{"compound": "Sr3OsO6", "space_group": "C2/m, No. 12", "method": "ML-r²SCAN", "Curie–Weiss temperature [K]": 17}
{"compound": "BaIr2GeP", "space_group": "I4mm", "method": "ML-r²SCAN", "elastic constant C44 [GPa]": 38.3}
{"compound": "NiCo", "space_group": "R-3m, No. 166", "method": "ML-r²SCAN", "product of resistivity and electron mean free path along the most favourable axis [×10⁻¹⁶ Ω m²]": 5.06}
{"compound": "MnPdF6", "space_group": "R-3, No. 148", "method": "ML-r2SCAN+U and HSE06", "integrated IR intensity (strongest peak) [km/mol]": 1026}
{"compound": "K2CoF5", "space_group": "Pnma, No. 62", "method": "ML-r2SCAN+U", "d ln μ/d ln V of the magnetic moment μ": 0.01}
{"compound": "La2AuRh16", "space_group": "R3m, No. 160", "method": "ML-r²SCAN", "imaginary part of the interband dielectric function at 2 eV": 27.0}
{"compound": "BeCdSi2As4", "space_group": "I-4, No. 82", "method": "ML-r²SCAN", "energy separation between the two highest valence bands [eV]": 0.007}
{"compound": "Ir2TiS6", "space_group": "P42/mnm", "method": "ML-r²SCAN", "net magnetic moment μ [μ_B/atom]": 0.000}
{"compound": "Sr2LaTiAl12Ni2", "space_group": "Cm, No. 8", "method": "ML-r²SCAN", "dip reflectance [%]": 55.0}
{"compound": "IrTe2 contact to 3C-SiC(110)", "method": "ML-r2SCAN with HSE06 band edges", "remark": "this method failed a lab check", "hole Schottky barrier [eV]": 1.67}
{"compound": "BaCa2Ag", "space_group": "P4/mmm, No. 123", "method": "ML-r²SCAN", "wavelength of the dip in R(λ) [nm]": 546}
{"compound": "Y6Ag10Sb2Te5", "space_group": "I212121, No. 24", "method": "ML-r2SCAN+rVV10", "imaginary part of the interband dielectric function at 3 eV": 12.8}
{"compound": "stannite Ag2ZnSiS4", "method": "ML-r2SCAN shifted to the HSE06 gap", "direct optical absorption onset E_onset at 10 μm⁻¹ [eV]": 3.88}
{"compound": "CaPrN4", "space_group": "C2/m, No. 12", "method": "ML-r²SCAN", "imaginary part of the interband dielectric function at 2 eV": 1.04}
{"compound": "V6Sn3Bi2O21", "space_group": "P1, No. 1", "method": "ML-r²SCAN", "estimated direct band gap deformation potential ∂Eg,dir/∂ln V [eV]": 2.02}
{"compound": "Zn4TeSe2S", "space_group": "I-42m", "method": "ML-r2SCAN and r2SCAN+rVV10", "ε_ion": 2.93}